Formula; Space group; Theory; Single-crystal elastic constant C33 [GPa]
AuB2Ir3; Pmma; ML-DFT-r2SCAN; 379